Estimates, from a fitted model

# ML-estimated ΔH_f [eV/atom]; ML-estimated thermal conductivity [W/(m K)]; ML-estimated bulk modulus [GPa]
Co2SO3 = -1.24 4.78 106
NaH7O4 = -1.18 1.71 21.7
TmBr = -1.52 1.80 33.8
AlZrKH2O5 = -2.65 2.19 72
Mo6N5 = -0.45 22.1 354
Pnma RhYS3 = -1.42 3.32 106
Ru2Ho2S7 = -1.32 3.08 111
C2/c Zr5P2 = -1.08 3.67 132
ZnLi2O2 = -1.98 7.8 90
YIO = -3.02 3.53 37.8
Be7SiP6 = -0.51 15.0 100
Gd3BrO4 = -3.60 2.89 94
MnYbLaS4 = -1.95 1.37 66
C2/m Mg2As1.41P0.59O7 = -2.40 3.75 110
Si4Pd = -0.18 19.2 133
Zr3Cu = -0.14 12.7 101
Pmma AlNi2 = -0.50 33.7 170
FeCsO2 = -1.79 3.13 59
SnZr = -0.69 13.5 105
EuSi5 = -0.27 7.2 84
Ta2O3 = -2.59 7.1 181
Pt2Lu = -1.01 11.3 196
Sn2La = -0.72 11.8 55
BaBiI5 = -1.05 0.331 12.3
TiBe13 = -0.16 62 120
Nd5Sb3 = -1.13 5.2 62
Fe5Ho2Nd3O15 = -2.83 3.87 174
TlO2 = -0.57 6.0 146
Cu8GeO6 = -0.81 1.97 100
Ti2NdF11 = -3.76 1.79 38.7
Pb2NiY2 = -0.61 11.7 73
Zn0.02Cd0.98O2H0.24 = -0.87 2.11 95